Machine-learning estimates, not calculations

Calculations on a complex of a C_i interstitial and a Li atom at an interstitial site in rutile GeO2 with surrogate HSE06 (remark: shallow levels aren't counted) yield a transition level below conduction band (+5/+3) of 2.74 eV.